A fitted model's guesses for known or invented materials:

When Ir/Al0.875Ga0.125As on GaAs(110) is calculated with ML-HSE06 with spin–orbit coupling (remark: this method failed a lab check), the Ec(Al0.875Ga0.125As) - Ec(Ir) is 0.1 eV.
We ran ML-HSE06 with spin–orbit coupling on an In0.125Ga0.875As0.125Sb0.875/In0.8125Al0.1875As0.75Sb0.25 heterostructure, coherently strained to (001)-oriented In0.9375Ga0.0625As (remark: this method failed a lab check) and found that its Ec(In0.8125Al0.1875As0.75Sb0.25) - Ec(In0.125Ga0.875As0.125Sb0.875) is -0.4 eV.
When an Al0.8125Ga0.1875P/Zn0.8125Cd0.1875S0.5625Se0.4375 heterostructure, coherently strained to (001)-oriented ZnSe is calculated with ML-HSE06 with spin–orbit coupling (remark: this method failed a lab check), the Ec(Zn0.8125Cd0.1875S0.5625Se0.4375) - Ec(Al0.8125Ga0.1875P) is 0.1 eV.
We ran ML-HSE06 with spin–orbit coupling on InP/In0.875Al0.125As0.1875P0.8125 on In0.4375Ga0.5625P(001) (remark: this method failed a lab check) and found that its Ec(In0.875Al0.125As0.1875P0.8125) - Ec(InP) is 0.1 eV.
When Al0.5625Ga0.4375Sb/In0.4375Al0.5625P0.4375Sb0.5625 on InAs(001) is calculated with ML-HSE06 with spin–orbit coupling (remark: this method failed a lab check), the Ec(In0.4375Al0.5625P0.4375Sb0.5625) - Ec(Al0.5625Ga0.4375Sb) is -0.2 eV.
We ran ML-HSE06 with spin–orbit coupling on Zn0.5625Mg0.4375Se0.0625Te0.9375/CdS0.1875Se0.3125Te0.5 on CdS0.3125Te0.6875(001) (remark: this method failed a lab check) and found that its Ec(CdS0.1875Se0.3125Te0.5) - Ec(Zn0.5625Mg0.4375Se0.0625Te0.9375) is -1.1 eV.
When an In0.75Al0.25P/In0.5Ga0.5As0.25P0.75 heterostructure, coherently strained to (001)-oriented GaAs is calculated with ML-HSE06 with spin–orbit coupling (remark: this method failed a lab check), the Ec(In0.5Ga0.5As0.25P0.75) - Ec(In0.75Al0.25P) is -0.2 eV.
When a Si0.03125Ge0.96875/Si0.46875Ge0.53125 heterostructure, coherently strained to (001)-oriented GaAs is calculated with ML-HSE06 with spin–orbit coupling (remark: this method failed a lab check), the Ec(Si0.46875Ge0.53125) - Ec(Si0.03125Ge0.96875) is -0.3 eV.
When an In0.625Al0.375As/GaAs0.625Sb0.375 heterostructure, coherently strained to (001)-oriented InP is calculated with ML-HSE06 with spin–orbit coupling (remark: this method failed a lab check), the Ec(GaAs0.625Sb0.375) - Ec(In0.625Al0.375As) is 0.0 eV.
When an Al0.0625Ga0.9375As0.1875Sb0.8125/AlAs0.375Sb0.625 heterostructure, coherently strained to (001)-oriented Zn0.25Cd0.75Se is calculated with ML-HSE06 with spin–orbit coupling (remark: this method failed a lab check), the Ec(AlAs0.375Sb0.625) - Ec(Al0.0625Ga0.9375As0.1875Sb0.8125) is 0.2 eV.
We ran ML-HSE06 with spin–orbit coupling on a Hg0.5Zn0.5S0.3125Se0.6875/In0.3125Al0.6875As heterostructure, coherently strained to (001)-oriented In0.5Al0.5As (remark: this method failed a lab check) and found that its Ec(In0.3125Al0.6875As) - Ec(Hg0.5Zn0.5S0.3125Se0.6875) is 1.1 eV.
We ran ML-HSE06 with spin–orbit coupling on In0.125Al0.25Ga0.625Sb/In0.9375Al0.0625P on InAs(110) (remark: this method failed a lab check) and found that its Ec(In0.9375Al0.0625P) - Ec(In0.125Al0.25Ga0.625Sb) is -0.8 eV.
We ran ML-HSE06 with spin–orbit coupling on In0.875Al0.125As/In0.375Ga0.625P on GaAs(001) (remark: this method failed a lab check) and found that its Ec(In0.375Ga0.625P) - Ec(In0.875Al0.125As) is 0.6 eV.
We ran ML-HSE06 with spin–orbit coupling on AlAs0.75P0.25/In0.75Ga0.25As on AlAs0.8125P0.1875(001) (remark: this method failed a lab check) and found that its Ec(In0.75Ga0.25As) - Ec(AlAs0.75P0.25) is -0.5 eV.
We ran ML-HSE06 with spin–orbit coupling on a Zn0.375Mg0.625S0.5625Te0.4375/In0.8125Al0.1875P heterostructure, coherently strained to (001)-oriented InP (remark: this method failed a lab check) and found that its Ec(In0.8125Al0.1875P) - Ec(Zn0.375Mg0.625S0.5625Te0.4375) is -0.6 eV.
When an In0.4375Ga0.5625P/In0.3125Ga0.6875As0.625P0.375 heterostructure, coherently strained to (001)-oriented Si0.1875Ge0.8125 is calculated with ML-HSE06 with spin–orbit coupling (remark: this method failed a lab check), the Ec(In0.3125Ga0.6875As0.625P0.375) - Ec(In0.4375Ga0.5625P) is -0.3 eV.
When a germanium/Si0.5Ge0.5 heterostructure, coherently strained to (110)-oriented Si0.96Ge0.04 is calculated with ML-HSE06 with spin–orbit coupling (remark: this method failed a lab check), the Ec(Si0.5Ge0.5) - Ec(Ge) is 0.0 eV.
We ran ML-HSE06 with spin–orbit coupling on an In0.125Ga0.875As0.125Sb0.875/In0.75Ga0.25As heterostructure, coherently strained to (001)-oriented GaSb (remark: this method failed a lab check) and found that its Ec(In0.75Ga0.25As) - Ec(In0.125Ga0.875As0.125Sb0.875) is -0.7 eV.
When Si0.71875Ge0.28125/Re0.40625Sn0.59375 on Ge(001) is calculated with ML-HSE06 with spin–orbit coupling (remark: this method failed a lab check), the Ec(Re0.40625Sn0.59375) - Ec(Si0.71875Ge0.28125) is 0.4 eV.
When an Al0.25Ga0.75P/GaAs0.875Sb0.125 heterostructure, coherently strained to (001)-oriented GaAs is calculated with ML-HSE06 with spin–orbit coupling (remark: this method failed a lab check), the Ec(GaAs0.875Sb0.125) - Ec(Al0.25Ga0.75P) is 0.0 eV.
We ran ML-HSE06 with spin–orbit coupling on Cd0.0625Zn0.9375O/GaN on ZnO(0001) (remark: this method failed a lab check) and found that its Ec(GaN) - Ec(Cd0.0625Zn0.9375O) is 0.5 eV.
When a GaP0.375Sb0.625/In0.625Al0.125Ga0.25P heterostructure, coherently strained to (001)-oriented GaAs is calculated with ML-HSE06 with spin–orbit coupling (remark: this method failed a lab check), the Ec(In0.625Al0.125Ga0.25P) - Ec(GaP0.375Sb0.625) is -0.1 eV.
When a Ge0.875Sn0.125/Si0.46875Ge0.53125 heterostructure, coherently strained to (001)-oriented Si0.75Ge0.25 is calculated with ML-HSE06 with spin–orbit coupling (remark: this method failed a lab check), the Ec(Si0.46875Ge0.53125) - Ec(Ge0.875Sn0.125) is -0.1 eV.
When In0.75Al0.25As/In0.8125Ga0.1875As on GaSb(001) is calculated with ML-HSE06 with spin–orbit coupling (remark: this method failed a lab check), the Ec(In0.8125Ga0.1875As) - Ec(In0.75Al0.25As) is -0.3 eV.
We ran ML-HSE06 with spin–orbit coupling on an AlAs0.75Sb0.25/In0.375Al0.625As0.375Sb0.625 heterostructure, coherently strained to (001)-oriented AlSb (remark: this method failed a lab check) and found that its Ec(In0.375Al0.625As0.375Sb0.625) - Ec(AlAs0.75Sb0.25) is 0.3 eV.
We ran ML-HSE06 with spin–orbit coupling on an In0.5Ga0.5P/In0.1875Al0.5Ga0.3125As0.375P0.625 heterostructure, coherently strained to (001)-oriented GaAs (remark: this method failed a lab check) and found that its Ec(In0.1875Al0.5Ga0.3125As0.375P0.625) - Ec(In0.5Ga0.5P) is 0.0 eV.
We ran ML-HSE06 with spin–orbit coupling on InAs/Hg0.4375Zn0.5625S0.4375Se0.4375Te0.125 on ZnSe0.9375Te0.0625(001) (remark: this method failed a lab check) and found that its Ec(Hg0.4375Zn0.5625S0.4375Se0.4375Te0.125) - Ec(InAs) is 0.0 eV.
When an Al0.8125Ga0.1875As0.5P0.5/In0.4375Al0.0625Ga0.5P heterostructure, coherently strained to (001)-oriented Si0.75Ge0.25 is calculated with ML-HSE06 with spin–orbit coupling (remark: this method failed a lab check), the Ec(In0.4375Al0.0625Ga0.5P) - Ec(Al0.8125Ga0.1875As0.5P0.5) is 0.2 eV.
When an In0.5Al0.5As0.3125P0.6875/Hg0.5Zn0.5Se heterostructure, coherently strained to (001)-oriented GaAs is calculated with ML-HSE06 with spin–orbit coupling (remark: this method failed a lab check), the Ec(Hg0.5Zn0.5Se) - Ec(In0.5Al0.5As0.3125P0.6875) is -1.1 eV.
We ran ML-HSE06 with spin–orbit coupling on a Si0.8125Ge0.1875/Si0.65625Ge0.34375 heterostructure, coherently strained to (001)-oriented Si (remark: this method failed a lab check) and found that its Ec(Si0.65625Ge0.34375) - Ec(Si0.8125Ge0.1875) is 0.1 eV.
We ran ML-HSE06 with spin–orbit coupling on an In0.4375Al0.375Ga0.1875As/indium phosphide heterostructure, coherently strained to (001)-oriented InP (remark: this method failed a lab check) and found that its Ec(InP) - Ec(In0.4375Al0.375Ga0.1875As) is -0.1 eV.
We ran ML-HSE06 with spin–orbit coupling on an In0.0625Al0.1875Ga0.75Sb/aluminum antimonide heterostructure, coherently strained to (001)-oriented GaSb (remark: this method failed a lab check) and found that its Ec(AlSb) - Ec(In0.0625Al0.1875Ga0.75Sb) is 0.3 eV.